# Estimates from a network trained on simulations for real and hypothetical materials

ML-DFT-r2SCAN gives Sc2Sn3TeO12 in Cmm2 (remark: without LO-TO splitting) a highest phonon wavenumber at q = 0 (without LO–TO splitting) of 779 cm-1.